ML-r2SCAN+rVV10 gives a-Fe0.69Sr0.13Sb0.18 (remark: a learned potential made the glass) a Young's modulus E of 69 GPa.

ML-r2SCAN+rVV10 on a learned potential's paths predicts that Ca diffusion via vacancies in orthorhombic Sn2Ca5P6 (space group Pbam) (ion charge: 2, path: the easiest) has a diffusion energy barrier of 0.63 eV.